Within ML-r2SCAN with HSE06 band edges, O vacancy in KGaHf2O6 [Cmcm] (in the growth that favours it most) (remark: further charges may be stable) is found to have a midgap formation energy of 1.40 eV.

Within ML-r2SCAN+rVV10, a triclinic Pa3Sc5Te6As(101) slab [P-1] is found to have an E_vac − EF of 3.39 eV.